Estimated by a model fitted to DFT

Crystal & Method & Remark & Work of separation [J/m²] \\
\hline
TiSb2 (112) covered by HoTl (111) & surrogate r2SCAN+rVV10 & - & 2.35 \\
Sr(111) on Li3PO4(110) (lithiophosphate structure) & surrogate r2SCAN+rVV10 & this method failed a lab check: a work of adhesion's change between two substrates & 0.42 \\
PbF2 (111) covered by NbAs (001) & surrogate r2SCAN+rVV10 & this method failed a lab check: work of separation & 1.27 \\
R-3m CsICl2(01-12) on C2/c Ta2O5(100) & surrogate r2SCAN+rVV10 & - & 0.34 \\
P63/mcm Sc5Ge3(0001) on P-3m1 SrMg2Sb2(0001) & surrogate r2SCAN+rVV10 & this method failed a lab check: work of separation & 2.06 \\
ZnSnAs2 (110) covered by ZrRu (100) & surrogate r2SCAN+rVV10 & this method failed a lab check: work of separation & 3.09 \\
Pd4Se (100) covered by SrNbO3 (100) & surrogate r2SCAN+rVV10 & - & 2.93 \\
Ta4AlC3 (0001) covered by ThN (100) & surrogate r2SCAN+rVV10 & - & 2.34 \\
P63/mmc Ti2AlN(0001) on P-3m1 SrMg2N2(0001) & surrogate r2SCAN+rVV10 & this method failed a lab check: work of separation & 1.25 \\
PdF4 (100) covered by Co2FeSi (100) & surrogate r2SCAN+rVV10 & this method failed a lab check: work of separation & 4.62 \\
I-4 Zr3Te(100) on P42/n Hf3Ge(100) & surrogate r2SCAN+rVV10 & - & 3.46 \\
AgI (100) covered by Ba2PCl (10-14) & surrogate r2SCAN+rVV10 & - & 0.72 \\
AlN (11-20) covered by Sr3V2O8 (0001) & surrogate r2SCAN+rVV10 & - & 1.25 \\
ScAl3C3 (0001) covered by PdGa (111) & surrogate r2SCAN+rVV10 & this method failed a lab check: work of separation & 3.08 \\
Imma Ca3GeO(110) on P-3m1 AgScSe2(0001) & surrogate r2SCAN+rVV10 & - & 2.05 \\
MgSiAs2 (101) covered by AgGaS2 (101) & surrogate r2SCAN+rVV10 & - & 0.81 \\
P6/mmm ThIr5(0001) on Fm-3m Al(100) & surrogate r2SCAN+rVV10 & - & 5.52 \\
P41212 Ti5Si4(101) on C2/m TaAs2(20-1) & surrogate r2SCAN+rVV10 & - & 2.71 \\
LaGa2 (0001) covered by TmMg (100) & surrogate r2SCAN+rVV10 & - & 2.84 \\
PtGeSe (010) covered by CoSi (100) & surrogate r2SCAN+rVV10 & this method failed a lab check: work of separation & 1.76 \\
Ir4Si5 (001) covered by HfW2 (111) & surrogate r2SCAN+rVV10 & - & 4.6 \\
P-3m1 ZrTe2(0001) on P213 PtAl(111) & surrogate r2SCAN+rVV10 & - & 1.32 \\
NdZn (100) covered by NdPt2 (111) & surrogate r2SCAN+rVV10 & - & 3 \\
Li2S (110) covered by NbPd3 (101) & surrogate r2SCAN+rVV10 & this method failed a lab check: work of separation & 1.39 \\
Rb2PtCl6 (110) covered by Tc (10-10) & surrogate r2SCAN+rVV10 & this method failed a lab check: work of separation & 1.1 \\
Nb2AlC (0001) covered by ScGe2 (010) & surrogate r2SCAN+rVV10 & - & 4.6 \\
Cr (110) covered by Tc (10-10) & surrogate r2SCAN+rVV10 & - & 4.8 \\
K2PtCl4 (201) covered by Pt2Ge (10-10) & surrogate r2SCAN+rVV10 & this method failed a lab check: work of separation & 0.55 \\
HfS3 (001) covered by Mg2Ge (110) & surrogate r2SCAN+rVV10 & - & 0.72 \\
Ti2Se (110) covered by Pt6Si5 (001) & surrogate r2SCAN+rVV10 & - & 3.73 \\
PrMg (100) covered by Zr5Al3C (10-10) & surrogate r2SCAN+rVV10 & - & 2.24 \\
Cd (10-11) covered by TiRe (110) & surrogate r2SCAN+rVV10 & - & 2.86 \\